| compound | symmetry | case | method | surface energy γ [J m-2] |
|---|---|---|---|---|
| cubic Zr₃Ge(100) | Pm3̄n | - | ML-r2SCAN | 1.64 |
| orthorhombic Ti₂GaSi(010) | Pmc2₁ | - | ML-r2SCAN | 1.85 |
| orthorhombic ZnGeN₂(120) | Pna2₁ | - | ML-r2SCAN+rVV10 | 2.12 |
| orthorhombic Zr₂S(110) | Pnnm | - | ML-r2SCAN | 1.54 |
| monoclinic Sn₅Ta₃O₁₂(102̄) | P2₁/c | - | ML-r2SCAN | 0.38 |
| tetragonal Cu₄CrS₄(102) | I4̄2m | - | ML-r2SCAN | 0.44 |
| rhombohedral Y₂Os₃Ir(101̄4) | R3̄m | - | ML-r2SCAN | 2.30 |
| orthorhombic Ti₄FeNi₃Ge₇(011) | P2₁2₁2₁ | - | ML-r2SCAN | 1.50 |
| tetragonal Zr₄CrAu(332) | I422 | - | ML-r2SCAN | 1.76 |
| rhombohedral As₅Br₁₂Cl₈(0001) | R3 | - | ML-r2SCAN+rVV10 | 0.10 |
| Mg2CdBi2 | P-4m2 | (001) surface | ML-r2SCAN | 0.33 |
| monoclinic AgBiBr₄(010) | P2/c | - | ML-r2SCAN | 0.10 |
| hexagonal ScAu₅(101̄3) | P6₃/mmc | - | ML-r2SCAN+rVV10 | 1.29 |
| LaNi2Ge2 | P4/nmm | (001) surface | ML-r2SCAN | 1.49 |
| SrHf(BO3)2 | C2/m | (131) surface | ML-r2SCAN+rVV10 | 0.93 |
| hexagonal Tc₇CN₂(112̄2) | P6̄m2 | - | ML-r2SCAN | 2.90 |